Note: every value here is a machine-learned estimate of the named method's result; none was calculated or measured. Some random noise has been added.

The table lists the ML-estimated HSE06 binding energy Eb (neutral defects, energy cost of separating the pair) for the zirconium-iron pair (Zr(Ce)–Fe(i)) in ceria (CeO2) as 1.99 eV.
With exchange and correlation described by ML-estimated HSE06, the association energy (energy released on pairing) for neutral pair from neutral constituents for C on N's site next to Sc on Si's site in beta-Si3N4 (P63/m) is 0.22 eV.
At the ML-estimated HSE06 level, the binding energy of the complex (neutral defects, positive means attraction) for a complex of Cu at an interstitial site and Hf at an interstitial site (Cu$_{\mathrm{i}}$–Hf$_{\mathrm{i}}$) in hexagonal La$_{2}$O$_{3}$ is 0.64 eV.
ML-estimated HSE06 puts the association energy for neutral defects (positive if bound) for an O-on-As substitution adjacent to Cr in an interstitial position in cubic BAs at 2.4 eV.
We consider Se on the Mo sublattice immediately neighbouring a single C adatom in single-layer MoTe2, for which the ML-estimated HSE06 complex binding energy (sum of the two neutral formation energies minus that of the neutral pair) is 0.3 eV.
